Machine-learning estimates, not calculations

P6_3/mmc Sr (10-10)/P6_3/mmc Dy (10-10) interface
functional: surrogate r²SCAN+rVV10
ideal work of separation: 1.2 J/m2

Fd-3m LaRh2 (110)/P31c Si3N4 (10-10) interface
functional: surrogate r²SCAN+rVV10
remark: this method failed a lab check: work of separation
ideal work of separation: 3.6 J/m2

Pd (001) on Sr-terminated SrZrO3 (101)
functional: surrogate r²SCAN+rVV10
remark: this method failed a lab check: a work of adhesion's change between two substrates
ideal work of separation: 1.3 J/m2

Pm-3m ScPt3 (111)/P6_3/mmc WSe2 (0001) interface
functional: surrogate r²SCAN+rVV10
remark: this method failed a lab check: work of separation
ideal work of separation: 1.2 J/m2